In place of calculations or measurements, all entries below give a machine-learned model's estimate of what the named method would yield. Some random noise has been added.

What does surrogate HSE06 give for the binding energy of the added interstitial of the complex formed when boron at an interstitial site joins the vacancy-centred In3V cluster in diamond cubic Si (Fd-3m) (remark: all defects neutral)? 3.8 eV.
[surrogate HSE06] The interstitial trapping energy for the zirconium interstitial bound to a monovacancy with one Zn substituted in its first shell in silicon-I (remark: all defects neutral) is 3.29 eV.
Surrogate HSE06 predicts the trapping energy (energy released when the neutral cluster binds one more neutral interstitial) for the tungsten interstitial bound to a monovacancy with two Sb substituted in its first shell in elemental silicon-I to be 2.25 eV.
Method: surrogate HSE06; property: E_b for neutral defects (positive means attraction); structure: a Zn–Mn defect pair (Zn_{i}–Mn_{Ge}) in zincblende Si0.5Ge0.5 (ordered alloy structure); value: 2.4 eV.
Evaluating the E_b (> 0 is attractive) for neutral defects for Na on Si's site next to interstitial Ag in diamond cubic Si (Fd-3m) with surrogate HSE06 gives 2.45 eV.
Method: surrogate HSE06; property: E_bind (energy released on pairing) for neutral pair from neutral constituents; structure: Br on Si's site next to C on Si's site in diamond cubic Si (Fd-3m); value: 1.14 eV.
Modelling a single chromium interstitial trapped by the vacancy-centred Ge4V cluster in silicon-I with surrogate HSE06, one finds that the interstitial binding energy (relative to the existing neutral cluster and a distant neutral interstitial, positive if bound) is about 2.6 eV.
For the vacancy adjacent to the Pd interstitial in Si-I, the binding energy (positive if they attract) (between neutral defects) at the surrogate HSE06 level of theory is about 3.9 eV.
